Surrogate-model predictions for materials that may not exist (not calculations).

Q: What does ML-r2SCAN with HSE06 band edges give for a Mg substitutional on Na in rhombohedral sodium dysprosium oxide (NaDyO₂) (space group #166) (under the most favorable growth conditions for the defect) (remark: further charges may be stable)?
A: The formation energy with Fermi level in mid gap is -0.26 eV.

Task: estimate the ML-r²SCAN result for the (11-21) surface of CaZnS2 (space group P3m1).
Answer: surface energy 0.53 J/m²

Task: estimate the ML-r2SCAN+rVV10 result for a (101̄1)-oriented rhombohedral La₈AsTe₄S₃ surface (space group #166).
Answer: surface energy 1.06 J/m²

Task: estimate the ML-r2SCAN+rVV10 result for orthorhombic Ag₂GeO₃(001) on top of monoclinic TaON(100) (remark: this method failed a lab check).
Answer: work of separation 1.91 J/m²

Q: What does ML-HSE06 with spin–orbit coupling give for In0.5Ga0.5As/In0.5625Ga0.4375As0.125P0.25Sb0.625 on InP(001) (remark: this method failed a lab check)?
A: The hole barrier from the first layer into the second is -0.63 eV.

Q: What does ML-r2SCAN+U give for triclinic CoSb(PO₄)₂ (space group #2)?
A: The estimated band gap is 2.36 eV.

Task: estimate the ML-r2SCAN with HSE06 band edges result for a F substitutional on O in tetragonal magnesium hafnium oxide (Mg₂HfO₄) (space group #95) (remark: further charges may be stable).
Answer: transition level above valence band (+1/0) 5.45 eV

Task: estimate the ML-r²SCAN result for monoclinic Na₄Hf₂TaCuS₉ (space group #9) (T = 300 K).
Answer: isotopically pure lattice thermal conductivity 0.86 W/(m K)

Task: estimate the ML-r²SCAN result for tetragonal intermetallic Zn₁₀FePd (space group #123).
Answer: plasma frequency 5.24 eV

Task: estimate the ML-r²SCAN result for PdAsO4·H2O (space group C2/c).
Answer: hole mass 4.3 m_e

Task: estimate the ML-r²SCAN result for amorphous SiO2/HfO2 with an oxide layer of 50% Na and 50% Nb (remark: a learned potential made the glass; this method failed a lab check; the HfO2 is largely crystalline).
Answer: threshold shift -1.029 V

Q: What does an ML model of the study of a defect (r2SCAN, against HSE06's band edges) give for a Nb substitutional on Bi in cubic bismuth tin oxide (Bi₁₂SnO₂₀) (space group #197) (remark: further charges may be stable)?
A: The defect's formation energy in mid-gap, under the growth that favours it is 1.49 eV.

Q: What does ML-r2SCAN+rVV10 give for monoclinic C₁₂H₆MgF₂As₂O₄ (space group #15)?
A: The estimated band gap is 3.29 eV.

Task: estimate the ML-HSE06 result for trigonal cesium potassium gold sulfide (Cs₃KAu₆S₅) (space group #157).
Answer: estimated band gap 3.22 eV

Q: What does ML-r²SCAN give for triclinic lanthanum nickel oxide (La₈Ni₃O₁₆) (space group #1)?
A: The mean electron mass is 2.37 electron masses.

Q: What does ML-r2SCAN+D4 give for orthorhombic ordered CdSe₀.₂₅S₀.₇₅ (space group #31)?
A: The estimated band gap is 1.49 eV.

Q: What does ML-r2SCAN+rVV10 give for In₃₀.₅Ba₈.₈Lu₂.₅O₅₈.₂ glass (remark: a learned potential made the glass)?
A: The density is 6.60 g/cm³.

Q: What does ML-r2SCAN+rVV10 with HSE06 band edges give for orthorhombic LaCrO₃(110)/trigonal MgBr₂(0001)?
A: The valence offset (film less substrate) is 2.42 eV.

Task: estimate the ML-r²SCAN result for amorphous ZrO₂ covered by Zn₃Ir (remark: a learned potential made the glass; this method failed a lab check).
Answer: effective work function 3.86 eV

Task: estimate the ML-r2SCAN+rVV10 result for amorphous Na44Zr25Y22Al9 oxide (remark: a learned potential made the glass).
Answer: formation energy -3.10 eV/atom

Task: estimate the ML model of the study of a defect (r2SCAN, against HSE06's band edges) result for a Hg substitutional on Zr in orthorhombic ordered Ti₀.₇Zr₀.₃O₂ (space group #65) (remark: further charges may be stable).
Answer: defect's formation energy in mid-gap, under the growth that favours it 2.26 eV

Q: What does ML-r2SCAN+rVV10 give for Sn0.57In0.24Zr0.12Ge0.07O1.88 glass (remark: a learned potential made the glass)?
A: The formation energy is -1.98 eV/atom.

Q: What does ML-r²SCAN give for the (110) surface of Li3BN2 (space group Pmc21)?
A: The ionization potential is 3.61 eV.

Task: estimate the ML-r2SCAN+rVV10 result for Sc₁₄.₄Al₁₀.₃W₉.₆O₆₅.₈ glass (remark: a learned potential made the glass).
Answer: formation energy -3.07 eV/atom